Estimates, from a fitted model

# ML-estimated atomic volume [Å³ per atom]; ML-estimated melting point T_m [K]
Cu2Te2S5Cl2, 23.6 605
Co₃IrC₄ [Immm, #71], 9.08 1519
CdCu, 15.72 1021
Li₂TeMo₂O₁₀, 11.89 1027
PH₆BrTe₇, 24.4 466
H₆CSeN₅O₂F₅, 10.86 292
Na₂GeP₂ [Ibam, #72], 23.2 968
Cd₆As₄PbCl₆ [P2₁3, #198], 25.5 898
RbSr₂AuO₂, 23.4 1340
MnAg₂IrClO₁₃, 15.64 543
EuAgAs₀.₀₂P₀.₉₈, 22.5 1434
La2Mg0.6MnCu0.4O6, 11.68 1969
MnGa2H16Ge4S4N4 [C2/c], 12.98 589
KLiCuGe₄O₁₀, 13.22 1324
LaMg₂P₂, 22.9 1933
LiVCl₂O₈, 13.73 450
Rb₃SiCl₇, 29.2 664
B₂H₁₆IrC₆I₂, 11.76 490
AgB, 12.20 1365
Sr₅Si₂As₆, 27.8 1593
NH9OC3Br2, 11.05 363
TiBi₆Se₃O₈, 17.82 1133
YNi₂As₂ [I4/mmm, #139], 15.64 1707
PdC₂S₂O₆F₆, 13.97 396